Calculated results with some random noise added

diamond cubic Si [Fd-3m], Ge(Si)-Te(Si) by approximate HSE06 => pairing energy (isolated defects minus complex) for Ge(Si)^{×} + Te(Si)^{•} ⇌ (Ge(Si)–Te(Si))^{•} 0.06 eV
α-quartz SiO2 [P3221], vacancy of O next to a vacancy of O by approximate HSE06 => pairing energy (isolated defects minus complex) for Fermi level in the middle of the gap 0.35 eV
rutile GeO2 [P42/mnm], Ga on Ge's site next to Si on Ge's site by approximate HSE06 => pairing energy (isolated defects minus complex) for Ga(Ge)′ + Si(Ge)^{×} ⇌ (Ga(Ge)–Si(Ge))′ -0.12 eV
anatase TiO2, Y(Ti)-Y(Ti) by approximate HSE06 => pairing energy (isolated defects minus complex) for neutral defects 0.41 eV
m-HfO2, S(O)-Ti(Hf) by approximate HSE06 (remark: S_O–Ti_Hf(+6) may not be converged; the host may rearrange around S_O–Ti_Hf(+6)) => (6+/4+) level relative to the valence band maximum 0.75 eV
C [Fd-3m], O(C)-C(i) by approximate HSE06 => pairing energy (isolated defects minus complex) for neutral defects 9.9 eV
alpha-Al2O3, F(O)-N(O) by approximate HSE06 => pairing energy (isolated defects minus complex) for neutral defects 6.15 eV
cubic ZnTe, Al(Zn)-N(Te) by approximate HSE06 => pairing energy (isolated defects minus complex) for Fermi level in the middle of the gap 0.67 eV